ML estimates for known or invented materials (not calculations).

Compound, Symmetry, Theory, Result
zirconium nitride chloride (ZrNCl), "Pmmn, #59", ML-r2SCAN and r2SCAN+rVV10, optical permittivity ε_opt 5.05
Hf2TiGeO8, "Cm, #8", ML-DFT (r2SCAN), optical permittivity ε_opt 4.88
Na4PtH6, R-3c, ML-hybrid DFT (HSE06), optical permittivity ε_opt 3.40
Sr4Zn5Si5Ag6S22, "I-42m, #121", ML-hybrid DFT (HSE06), optical permittivity ε_opt 5.16
Cu6Co3AlO12, "Pna2_1, #33", ML-r2SCAN+U and PBEsol+U, optical permittivity ε_opt 8.2
ZrMo2O8, C2/m, ML-hybrid DFT (HSE06), optical permittivity ε_opt 3.83
Be4S3Se, "P-4m2, #115", ML-DFT (r2SCAN), optical permittivity ε_opt 5.13
HfCO4, P-1, ML-DFT (r2SCAN), electronic dielectric permittivity εel (r2SCAN meta-GGA) 3.57
AgBiSnSe4, "I-4, #82", ML-r2SCAN and r2SCAN+rVV10, optical permittivity ε_opt 9.7
aluminum vanadate (AlVO4), "P2_1/c, #14", ML-DFT (r2SCAN), optical permittivity ε_opt 3.61
Cs3Ag2F6, "C2/c, #15", ML-r2SCAN and r2SCAN+rVV10, optical permittivity ε_opt 3.42
C2H6BaN8O4, C2/c, ML-r2SCAN and r2SCAN+rVV10, optical permittivity ε_opt 2.83